A fitted model's guesses for possibly hypothetical materials:

Ba5In2Se8 (I-4, no. 82), N-for-Se substitution (N_{Se}) | ML-r²SCAN+rVV10 with HSE06 band edges (remark: further charges may be stable) | (0/-) thermodynamic transition level above the valence band edge 1.12 eV
amorphous As29Sb13Ge5Se37Te16 | ML-r²SCAN+D3 (remark: a learned potential made the glass) | formation energy per atom -0.03 eV per atom
TaTi4NbFe2O16 (P-1, no. 2) | ML-hybrid DFT (HSE06) | predicted Eg 3.51 eV
H14C14SNO5 (P-1, no. 2) | ML-hybrid DFT (HSE06) | predicted Eg 3.09 eV
LaCuMgS3 (Cmcm, no. 63), vacancy on the S sublattice (V_{S}), at the defect's most favorable μ limit | ML-r²SCAN+rVV10 with HSE06 band edges (remark: further charges may be stable) | defect formation energy with EF halfway between the VBM and CBM 2.53 eV
ScCCu4 (F-43m, no. 216), (210) surface | ML-DFT (r2SCAN) | CH3 adsorption energy (r2SCAN) -0.04 eV
Ba4Cr2NbS9 (P321) | ML-r²SCAN+rVV10 | G-modulus 30.5 GPa
ScTi4Zn23N21 (R3m), neutral N vacancy, N-rich | ML-DFT (r2SCAN) | defect formation energy 0.48 eV
Pd (111)/Al2O3 (01−12) (corundum type) stack | ML-r²SCAN+rVV10 with HSE06 band edges | n-type Schottky barrier 4.69 eV
SrSO4 (Cmcm, no. 63) | ML-DFT (r2SCAN) | formation enthalpy -2.40 eV per atom
Mg19In8Cu7 (Fm-3m) | ML-DFT (r2SCAN) (remark: without LO-TO splitting) | highest optical phonon frequency at Γ 273 cm⁻¹
Fm-3m BaO (100) covered by I-42m Cu2ZnGeS4 (001), lattice match 2 | ML-r²SCAN+rVV10 with HSE06 band edges | valence band step from the substrate to the film 0.63 eV
SrPuI6 (R-3, no. 148) | ML-r²SCAN+rVV10 | effective hole mass 2.45 m0
ThInP4O13 (R3, no. 146), (11-20) surface | ML-DFT (r2SCAN) | IP 7.17 eV
Sn2Pb3(CO3)3F2 (P6_3/mmc, no. 194) | ML-r²SCAN+rVV10 | effective hole mass 1.56 m0
a-S18Si15Te64Yb3 | an ML model of a learned potential | mass per unit volume 4.53 g/cm³